# Values estimated by a neural network for real and hypothetical materials

amorphous Si64Y33B3 oxide was studied in ML-r2SCAN with HSE06's shift (remark: a learned potential made the glass; this method failed a lab check), where its predicted band gap energy by the Tauc method equals 6.52 eV. amorphous Ta63W37 oxide was studied in ML-r2SCAN with HSE06's shift (remark: a learned potential made the glass; this method failed a lab check), where its predicted band gap energy by the Tauc method equals 4.14 eV. Sb$_{19}$Se$_{62}$S$_{19}$ glass was studied in ML-r2SCAN with HSE06's shift (remark: a learned potential made the glass; this method failed a lab check), where its predicted band gap energy by the Tauc method equals 1.34 eV. 62.6Al$_2$O$_3$·24.3B$_2$O$_3$·13.1ZrO$_2$ glass was studied in ML-r2SCAN with HSE06's shift (remark: a learned potential made the glass; this method failed a lab check), where its predicted band gap energy by the Tauc method equals 5.72 eV. 40.9La$_2$O$_3$·54SiO$_2$·5.1Lu$_2$O$_3$ glass was studied in ML-r2SCAN with HSE06's shift (remark: a learned potential made the glass; this method failed a lab check), where its predicted band gap energy by the Tauc method equals 5.89 eV. Si$_{0.51}$Al$_{0.49}$O$_{0.556}$N$_{0.8}$ glass was studied in ML-r2SCAN with HSE06's shift (remark: a learned potential made the glass; this method failed a lab check), where its predicted band gap energy by the Tauc method equals 4.86 eV. amorphous Ge13S87 was studied in ML-r2SCAN with HSE06's shift (remark: a learned potential made the glass; this method failed a lab check), where its predicted band gap energy by the Tauc method equals 2.45 eV. 27.3Ta$_2$O$_5$·48.5ZrO$_2$·24.2Al$_2$O$_3$ glass was studied in ML-r2SCAN with HSE06's shift (remark: a learned potential made the glass; this method failed a lab check), where its predicted band gap energy by the Tauc method equals 4.93 eV.